About these data: all values are estimated by a machine-learned model of the named method and are neither calculated nor measured. Some random noise has been added.

For the total cluster binding energy for the vacancy-dopant cluster SAsV in diamond cubic Si (Fd-3m) (remark: all defects neutral), the ML-DFT-HSE06 value is 4.58 eV.
We report the ML-DFT-r2SCAN segregation energy per atom (most stable interface position minus a position inside the semiconductor) for interstitial Hf at the LaCu$_{2}$ (relaxed from COD 1524225)/Ge (110) interface (remark: an idealized interface) as -2.8 eV.
This section concerns the Y<sub>Si</sub>–Nb<sub>Si</sub> center in silicon-I, whose binding energy (positive if they attract) (between neutral defects) in ML-DFT-HSE06 is 3.9 eV.
In this work, the segregation energy per dopant atom for an interface between Yb (fcc) and Si (111) containing interstitial F (remark: an idealized interface) at the ML-DFT-r2SCAN level is -2.4 eV.
Next is W (110) on Ta-ended tungsten carbide-type TaN (0001) with Mn at a coverage of 1/2 ML where the two meet (remark: not checked against measurements), where ML-DFT-r2SCAN puts the work of separation (relaxed, with the impurity staying on whichever surface gives the lower energy) at 4.6 J m-2.
In the case of Si on Te's site next to interstitial Li in zinc-blende CdTe (F-43m), the binding energy for neutral defects (positive = bound) from ML-DFT-HSE06 is about 1.2 eV.
